Within ML-r2SCAN+rVV10, Ge4As2S7 (R-3m) is found to have an electron effective mass m* of 0.33 m0.
Within ML-DFT-r2SCAN, the Zn2AgBO4(1 2 0) surface (Pmn2_1) is found to have a valence band maximum below the vacuum level of 5.64 eV.
Within ML-DFT-r2SCAN, the (203) surface of ZrIrSi2 (P4/nmm) is found to have a surface energy of 1.84 J/m2.
Within ML-r2SCAN+rVV10, Y3Pt5Bi5 (R3m) is found to have a bulk modulus B0 of 97 GPa.
Cu3BSe4 (P-43m) was studied in ML-DFT-r2SCAN, where its modulus of elasticity in shear equals 23.0 GPa.
ZnO/In0.125Al0.125Ga0.75N on In0.125Ga0.875N(0001) was studied in ML-HSE06 + spin-orbit coupling (remark: this method failed a lab check), where its band offset CBM(In0.125Al0.125Ga0.75N) − CBM(ZnO) equals 0.14 eV.
Within ML-DFT-r2SCAN, amorphous Ge34Se61Te5 (remark: a learned potential made the glass) is found to have a zero-frequency dielectric constant of 9.4.
Within ML-DFT-r2SCAN, the germanium–zirconium anti-site defect pair in Zr5Ge3P (P6_3/mcm) (charge: 0) is found to have an E_f (close antisite pair) of 5.02 eV.
Within ML-r2SCAN with HSE06 band edges, interstitial O in Rb2GeO3 (Cmc2_1) (remark: further charges may be stable) is found to have an acceptor ionization energy (0/-1) of 2.77 eV.
the AlPt4Y(1 0 0) surface (Cmmm) was studied in ML-DFT-r2SCAN, where its work function φ equals 4.50 eV.
Au3Ga4CsS8 (P2_1/c) was studied in ML-HSEsol, where its predicted electronic band gap equals 2.97 eV.
Within ML-r2SCAN+rVV10, the Au(110)/1L ZrSe2 contact is found to have an energy per unit area to separate the interface into unrelaxed slabs of 0.82 J/m2.
Ir2CaGe2 (I4/mmm) was studied in ML-DFT-r2SCAN, where its bulk modulus B0 equals 131 GPa.
the Ti2S5GaB2(2 1 0) surface (P4/mbm) was studied in ML-DFT-r2SCAN, where its surface energy equals 0.34 J/m2.
Within ML-r2SCAN+rVV10, amorphous C0.38N0.26B0.2H0.16 (density 2.564 g/cm³) (remark: a learned potential made the glass) is found to have a formation energy relative to the pure elements of -0.17 eV atom⁻¹.
Within ML-BEEF-vdW, on RPBE's structures, the W2LaAs5(1 0 0) surface (P2_1/c) is found to have an E_ads of CO (BEEF-vdW) of -0.88 eV.